Surrogate-model predictions

| Formula | Functional | Work of separation [J m-2] |
|---|---|---|
| Pbcn W2C(010) on Im-3m Mo(110) | ML-r²SCAN+rVV10 | 5.5 |